# Neural-network predictions for known or invented materials

[ML-r2SCAN shifted to the HSE06 gap] Na2HgGeS4 (P1): direct optical absorption onset E_onset at 1 μm⁻¹ = 3.1 eV
[ML-r2SCAN+rVV10 shifted to the HSE06 gap] ZrCa2F8 (C2/m): direct optical absorption onset E_onset at 1 μm⁻¹ = 8.4 eV
[ML-r2SCAN shifted to the HSE06 gap] Ca3PbF8 (Pmma): direct optical absorption onset E_onset at 1 μm⁻¹ = 6.9 eV
[ML-r2SCAN shifted to the HSE06 gap] Rb2Cr2PuS6 (C2/m): direct optical absorption onset E_onset at 1 μm⁻¹ = 2.2 eV
[ML-r2SCAN+rVV10 shifted to the HSE06 gap] Zr3SBrCl6 (P3m1): direct optical absorption onset E_onset at 1 μm⁻¹ = 1.4 eV
[ML-r2SCAN+rVV10 shifted to the HSE06 gap] Rb2Pt(SH)6 (P-3): direct optical absorption onset E_onset at 1 μm⁻¹ = 3.2 eV
[ML-r2SCAN+U shifted to the HSE06 gap] CaCoSiO4 (Imma): direct optical absorption onset E_onset at 1 μm⁻¹ = 4.7 eV
[ML-r2SCAN+rVV10 shifted to the HSE06 gap] Na2PdBr3F (C2): direct optical absorption onset E_onset at 1 μm⁻¹ = 3.0 eV
[ML-r2SCAN shifted to the HSE06 gap] La2Ge2S7 (C2/m): direct optical absorption onset E_onset at 1 μm⁻¹ = 3.4 eV
[ML-r2SCAN shifted to the HSE06 gap] SnSi2O6 (C2/c): direct optical absorption onset E_onset at 1 μm⁻¹ = 5.7 eV
[ML-r2SCAN+rVV10 shifted to the HSE06 gap] Na6Sr2Ca3U3S14 (P21): direct optical absorption onset E_onset at 1 μm⁻¹ = 2.4 eV
[ML-r2SCAN shifted to the HSE06 gap] GdYAg2Se4 (Cmm2): direct optical absorption onset E_onset at 1 μm⁻¹ = 2.4 eV
[ML-r2SCAN shifted to the HSE06 gap] BaRa2Ca3O6 (Pc): direct optical absorption onset E_onset at 1 μm⁻¹ = 4.4 eV
[ML-r2SCAN shifted to the HSE06 gap] TbSbSe (P213): direct optical absorption onset E_onset at 1 μm⁻¹ = 1.3 eV
[ML-r2SCAN+U+rVV10 shifted to the HSE06 gap] Fr2KV3F12 (R-3): direct optical absorption onset E_onset at 1 μm⁻¹ = 3.4 eV
[ML-r2SCAN+U+rVV10 shifted to the HSE06 gap] Cs2RbTiBr6 (Immm): direct optical absorption onset E_onset at 1 μm⁻¹ = 3.2 eV